Estimates from a network trained on simulations for real and hypothetical materials

Crystal; Space group; Case; Theory; Remark; Result
orthorhombic Y3Pd3Ga8; Immm, no. 71; (112) slab; ML-r2SCAN meta-GGA; -; work function 4.0 eV
InGaAs2(100) (P-4m2) [zincblende (110)] with a PdCu3(100) (Pm-3m) overlayer; -; -; ML-r²SCAN+rVV10 with HSE06 band edges; this method failed a lab check; φ_Bn 0.0 eV
CaMg7Te8; R3m; I on Te's site; an ML model of the study of a defect (r²SCAN+rVV10, against HSE06's band edges); further charges may be stable; formation energy of the defect with the Fermi level at mid-gap, under growth conditions that favour it 0.0 eV
monoclinic Li5HfTiFeSe8; C2, no. 5; -; ML-r²SCAN+U; -; predicted band gap 0.8 eV